Approximate values from a learned model for real and hypothetical materials:

Q: What does ML-r2SCAN+rVV10 give for single-layer SnSe2 on a 1T-TaS2 electrode?
A: The unrelaxed work of separation W_sep is 0.25 J m⁻².

Q: What does ML-r2SCAN give for ZnMgSe2O6 (space group Cmc21, No. 36) (remark: without LO-TO splitting)?
A: The top zone-centre optical mode is 857 cm⁻¹.